A fitted model's guesses for known or invented materials (not calculations).

According to ML-PBEsol + SOC, ZrTaS (P4/nmm) has an electron-phonon resistivity at 300 K of 30.4 μΩ cm. At the ML-r2SCAN level, ScZr (Pmma) shows an electron-phonon resistivity at 300 K of 74 μΩ cm. According to ML-PBEsol + SOC, NiLi2 (Immm) has an electron-phonon resistivity at 300 K of 10.2 μΩ cm. At the ML-r2SCAN level, LaMgRh4 (F-43m) shows an electron-phonon resistivity at 300 K of 36.5 μΩ cm.